Machine-learning estimates for possibly hypothetical materials (not first-principles results).

[ML-DFT-r2SCAN] Nb6Rh5Pd intermetallic in Immm: reflectance (λ = 633 nm) = 63 %
[ML-DFT-r2SCAN] BaPd2Sn8 intermetallic in C2/m: reflectance (λ = 633 nm) = 68 %
[ML-DFT-r2SCAN] Sr2CaCu4PdAu4 in P-4: reflectance (λ = 633 nm) = 58 %
[ML-DFT-r2SCAN] Zr3Sc18PdO4 (zirconium scandium palladium oxide) in Cm: reflectance (λ = 633 nm) = 52 %
[ML-DFT-r2SCAN] VTiCo2 intermetallic in P4/mmm: reflectance (λ = 633 nm) = 50 %
[ML-DFT-r2SCAN] LaTbTiP6Pt2 in Pm: reflectance (λ = 633 nm) = 46 %
[ML-DFT-r2SCAN] Mn4PtGa5 intermetallic in P4/mmm: reflectance (λ = 633 nm) = 54 %
[ML-DFT-r2SCAN] AuSe3Fe2 in P63/mmc: reflectance (λ = 633 nm) = 44 %
[ML-DFT-r2SCAN] RuCuMg2 intermetallic in P4/mmm: reflectance (λ = 633 nm) = 58 %
[ML-DFT-r2SCAN] CeZn2Ga intermetallic in Amm2: reflectance (λ = 633 nm) = 60 %
[ML-DFT-r2SCAN] Sc5MgCu4 in P4/mmm: reflectance (λ = 633 nm) = 52 %
[ML-DFT-r2SCAN] Tb2Hf2AlTcPt3 in P-62m: reflectance (λ = 633 nm) = 51 %
[ML-DFT-r2SCAN] Hf10RuSn7 in R-3: reflectance (λ = 633 nm) = 51 %
[ML-DFT-r2SCAN] Mg3Pd12Te (magnesium palladium telluride) in P4/mmm: reflectance (λ = 633 nm) = 61 %
[ML-DFT-r2SCAN] ErCo2Si2 (erbium cobalt silicide) in I4/mmm: reflectance (λ = 633 nm) = 50 %
[ML-DFT-r2SCAN] V2FeIr intermetallic in Pccm: reflectance (λ = 633 nm) = 60 %
[ML-DFT-r2SCAN] HfGaGe in Cmmm: reflectance (λ = 633 nm) = 50 %
[ML-r²SCAN+rVV10] Ir2YRh intermetallic in Amm2: reflectance (λ = 633 nm) = 65 %
[ML-DFT-r2SCAN] YSc2SnCu2Ru3 in Pnnm: reflectance (λ = 633 nm) = 55 %
[ML-DFT-r2SCAN] Ag2Pd3Sb in Cmmm: reflectance (λ = 633 nm) = 59 %
[ML-DFT-r2SCAN] AgIr9In2 intermetallic in P4/mmm: reflectance (λ = 633 nm) = 70 %
[ML-DFT-r2SCAN] Ti3ZnIn3 in R-3m: reflectance (λ = 633 nm) = 51 %
[ML-DFT-r2SCAN] Mn2CrAl intermetallic in P4/mmm: reflectance (λ = 633 nm) = 48 %
[ML-DFT-r2SCAN] Zr2FeZn16 in C2/c: reflectance (λ = 633 nm) = 55 %
[ML-DFT-r2SCAN] Sr2Pd3GaGe4 (strontium palladium gallium germanide) in P-4m2: reflectance (λ = 633 nm) = 60 %
[ML-DFT-r2SCAN] Y2PdAl intermetallic in P4/mmm: reflectance (λ = 633 nm) = 55 %
[ML-DFT-r2SCAN] Hf2PdCu intermetallic in I4cm: reflectance (λ = 633 nm) = 48 %
[ML-DFT-r2SCAN] Ag4CuAl intermetallic in P4/mmm: reflectance (λ = 633 nm) = 81 %
[ML-DFT-r2SCAN] CaIr2GaZn intermetallic in P3m1: reflectance (λ = 633 nm) = 60 %
[ML-DFT-r2SCAN] Sr3Mg9Rh2 in Immm: reflectance (λ = 633 nm) = 67 %
[ML-DFT-r2SCAN] Mg2Au9Te (magnesium gold telluride) in P4/mmm: reflectance (λ = 633 nm) = 70 %
[ML-DFT-r2SCAN] OsPt3Al4 in I4/mmm: reflectance (λ = 633 nm) = 52 %